film of PtSb(101̄0) on NaCl(100), lattice match 2 | ML-r²SCAN+rVV10 with HSE06 band edges (remark: this method failed a lab check) | electron injection barrier 3.69 eV